# Surrogate-model predictions for real and hypothetical materials (not simulated directly)

With ML-r²SCAN, we obtain for the (211) surface of Ba5Co3O11 in I-43d an ionization energy of 3.97 eV.